Surrogate-model predictions

estimated r2SCAN+rVV10 run on I-42d CuGaS2(101) on Fddd SrN6(113) finished: W_sep = 0.7 J/m^2
estimated r2SCAN+rVV10 run on MnPd(001) [P4/mmm]/Si(100) [Fd-3m] junction (remark: this method failed a lab check: work of separation) finished: W_sep = 4.1 J/m^2